A machine-learned model estimated all of the following values to approximate the stated functional; they are not calculations or measurements. Some random noise has been added.

Q: What is the estimated hybrid DFT (HSE06) Eb for neutral defects (energy released on pairing) for Al on Ge's site next to Li on Ge's site in diamond-cubic Ge (Fd-3m)? A: 0.8 eV.
With the estimated DFT (r2SCAN) functional, the solute segregation energy (energy with the dopant at its preferred interface site less that with it in the semiconductor) for gallium on a host lattice site at an interface site in the NiSb/Si(100) stack (remark: an idealized interface) works out to -1.1 eV.
Applied to the bismuth-on-Si substitution sitting between the TiAl₂ (relaxed from COD 1528043) film and the Si(110) surface (remark: an idealized interface), estimated DFT (r2SCAN) gives the interfacial segregation energy (energy at the preferred interface site, taking the semiconductor interior as zero) as -1.3 eV.
In the case of Co(0001) in contact with Ta₂O₅(100) across an interface containing 6.2 atoms of hydrogen per square nanometre (remark: not checked against measurements), the interfacial work of separation from estimated DFT (r2SCAN) is 0.8 J m⁻².
Estimated binding energy Eb (neutral defects, energy released on pairing) for substitutional La complexed with H at an interstitial site in Ge (estimated hybrid DFT (HSE06)): 2.0 eV.
Applied to Zn on Si's site next to interstitial Hf in diamond cubic Si (Fd-3m), estimated hybrid DFT (HSE06) gives the pair binding energy for neutral pair from neutral constituents (> 0 is attractive) as 2.3 eV.
With the estimated DFT (r2SCAN) functional, the interfacial segregation energy (energy at the preferred interface site, taking the semiconductor interior as zero) for interstitial hydrogen at the buried interface of LaGe-covered Si(100) (remark: an idealized interface) works out to about -2.3 eV.
The pair binding energy for neutral defects (energy cost of separating the pair) that estimated hybrid DFT (HSE06) assigns to the F–P complex (F_O–P_O) in α-quartz GeO2 (No. 152) is 2.9 eV.
With exchange and correlation described by estimated hybrid DFT (HSE06), the binding energy of the complex (positive = bound) for neutral defects for interstitial hafnium next to substitutional yttrium in α-germanium is about 2.09 eV.
We consider the oxygen interstitial at the interface of SiGe(110) with an overlayer of Zn (hcp) (remark: an idealized interface), for which the estimated DFT (r2SCAN) best-site segregation energy is -0.9 eV.
Turning to the Sb_Si substitutional defect sitting between the Ti₃Cu₄ film and the Si(110) surface (remark: an idealized interface), the estimated DFT (r2SCAN) bulk-to-interface segregation energy amounts to about -1.04 eV.
With exchange and correlation described by estimated hybrid DFT (HSE06), the complex binding energy (neutral pair from neutral constituents, isolated defects minus complex) for Te on O's site next to vanadium on La's site in hexagonal La2O3 (P-3m1) is 0.4 eV.
If you need the relaxed film-substrate work of separation for the interface between Mg(0001) and LaB₆(111) containing oxygen at 4.2 atoms per nm² (remark: not checked against measurements), estimated DFT (r2SCAN) gives 0.4 J m⁻².
The short answer is that the estimated hybrid DFT (HSE06) defect-defect binding energy for an adsorbed aluminum atom and one magnesium atom in place of a host W atom on neighbouring sites in 1L-WSe₂ (remark: all defects neutral) is about 2.11 eV.
Estimated pair binding energy (neutral defects, isolated defects minus complex) for substitutional Cd neighboring O in an interstitial position ($\mathrm{Cd_{Ge}}$–$\mathrm{O_{i}}$) in α-Ge (estimated hybrid DFT (HSE06)): 0.23 eV.
Q: What is the estimated hybrid DFT (HSE06) pairing energy (neutral pair from neutral constituents, positive if bound) for a F dopant on a P site paired with a Si dopant on a P site (F_P–Si_P) in 3C-gallium phosphide? A: about 1.7 eV.
At the estimated hybrid DFT (HSE06) level, the complex binding energy (energy released on pairing) for neutral pair from neutral constituents for the Pt_{Ge}–Cu_{i} complex in zinc-blende Si0.5Ge0.5 (long-range-ordered alloy) is 1.8 eV.
